Crystal & Symmetry & System & Functional & Remark & Result \\
\hline
Rh$_{2}$SeAg & I-4m2 & - & ML-DFT-r2SCAN & - & plasma energy ħω_p 3.94 eV \\
MnTiHf$_{2}$O$_{8}$ & Cmmm & - & ML-r2SCAN+U and HSE06 & - & ε$_{s}$ 44.8 \\
La$_{2}$Os$_{3}$ & P4/mbm & - & ML-DFT-r2SCAN & - & formation enthalpy -0.04 eV/atom \\
Si$_{0.25}$Ge$_{0.65625}$Sn$_{0.09375}$/SiGe (Ge content 93.75%) on Ge(001) & - & - & ML-HSE06+SOC & this method failed a lab check & valence band offset (first layer relative to the second layer) 0.01 eV \\
ZnRu/a-HfO$_{2}$ & - & - & ML-DFT-r2SCAN & a learned potential made the glass & rigid work of separation 1.14 J m⁻² \\
NaMnInSn$_{2}$S$_{6}$ & P312 & - & ML-r2SCAN+rVV10 & - & average electron effective mass 0.41 m0 \\
Sr6InOs2O12 & C2/m & - & ML-DFT-r2SCAN & - & bulk modulus B$_{0}$ 134 GPa \\
(110)-oriented LiRh$_{3}$Ir$_{4}$In$_{8}$ surface & Pm-3m & - & an ML model of the study of adsorption in HSE06+D4 (starting from r2SCAN's structures) & - & CO adsorption energy (HSE06+D4) -2.48 eV \\
amorphous Fe$_{0.48}$Ni$_{0.35}$Hf$_{0.17}$ & - & - & ML-DFT-r2SCAN & a learned potential made the glass & formation energy per atom -0.06 eV/atom \\
palladium(110)/1L gallium selenide junction & - & - & ML-r2SCAN+rVV10 & - & unrelaxed W$_{sep}$ 1.24 J m⁻² \\
titanium diboride (0001) (P6/mmm)/zinc selenide (110) (F-43m) interface & - & - & ML-r2SCAN+rVV10 with HSE06 band edges & this method failed a lab check & n-SBH 0.23 eV \\
Mg$_{6}$TiIn & P4/mmm & - & ML-DFT-r2SCAN & - & formation enthalpy -0.01 eV/atom \\
In$_{7}$GaTe$_{4}$Se$_{16}$ & Cmc2$_{1}$ & - & ML-r2SCAN+rVV10 & - & estimated E$_{gap}$ 1.22 eV \\
amorphous Si$_{0.37}$As$_{0.13}$Te$_{0.5}$ & - & - & ML-r2SCAN+rVV10 & a learned potential made the glass & formation energy per atom 0.05 eV/atom \\
amorphous W$_{0.5}$Zn$_{0.28}$Al$_{0.22}$O$_{2.11}$ & - & - & ML-DFT-r2SCAN & a learned potential made the glass & static dielectric constant ε$_{0}$ 9.6 \\
Ag$_{2}$HfSe$_{3}$ & C2/m & - & ML-DFT-r2SCAN & - & κ$_{L}$ (avg., isotopically pure, 300 K, r2SCAN-BTE) 0.61 W/mK \\
C7H12Pb4O3S & P21 & - & ML-r2SCAN+rVV10 & - & formation enthalpy -0.33 eV/atom \\
crystalline CrMo/a-HfO$_{2}$, interfacial oxygen 4.5 nm⁻² & - & - & ML-DFT-r2SCAN & a learned potential made the glass & rigid work of separation 2.62 J m⁻² \\
Mg$_{2}$NBr & P4/mmm & - & ML-DFT-HSE06 & - & formation enthalpy -1.00 eV/atom \\
stannic selenide & P6$_{3}$mc & Si-on-Se substitution (SiSe), in the growth regime where the defect forms most readily & ML-r2SCAN+rVV10 with HSE06 band edges & further charges may be stable & formation energy ΔE$_{f}$ with the Fermi level at the center of the bandgap 2.26 eV \\
lead(111)–tellurium dioxide (100) interface & - & - & ML-r2SCAN+rVV10 with HSE06 band edges & - & n-SBH 1.59 eV \\
silver phosphate (100) (P-43n)/CaCd$_{2}$As$_{2}$(10-11) (P-3m1) junction & - & - & ML-r2SCAN+rVV10 with HSE06 band edges & - & valence band offset (film relative to the substrate) -1.51 eV \\
tantalum disilicide deposited on gallium antimonide (110) & - & - & ML-r2SCAN with HSE06 band edges & this method failed a lab check & n-SBH 0.32 eV \\
CuAu(101)–Ti-terminated Ti$_{2}$AlC(0001) interface & - & - & ML-r2SCAN+rVV10 & this method failed a lab check & separation work 4.24 J m⁻² \\
BiMgO$_{3}$ & R3 & - & ML-r2SCAN+rVV10 & - & average electron effective mass 1.29 m0 \\
ScZrSe$_{6}$ homobilayer & - & - & ML-r2SCAN+rVV10 & this method failed a lab check & work of adhesion (W$_{ad}$) 0.353 J m⁻² \\
NbRh/a-Al$_{2}$O$_{3}$ & - & - & ML-DFT-r2SCAN & a learned potential made the glass; this method failed a lab check & WF_eff 4.13 eV \\
LiZnInF$_{6}$ & P4$_{2}$nm & - & ML-DFT-r2SCAN & - & formation enthalpy -2.83 eV/atom \\
amorphous Si56Y39Ti5 oxide & - & - & ML-r2SCAN with HSE06's shift & a learned potential made the glass; this method failed a lab check & estimated Tauc gap 4.76 eV \\
LaScO3/Sr0.5Pb0.5HfO3 on SrTiO3(001) & - & - & an ML model of a dielectric-dependent hybrid+SOC & this method failed a lab check & conduction band offset (second layer relative to the first layer) -1.63 eV \\
bilayer TaPd2Se3 & - & - & ML-r2SCAN+rVV10 & this method failed a lab check & work of adhesion (W$_{ad}$) 0.368 J m⁻² \\
ZnHf8In4Te8 & P63mc & - & ML-r2SCAN, quasi-harmonic to first order & - & mean linear thermal expansion coefficient at 300 K from r2SCAN 11.0 10⁻⁶/K \\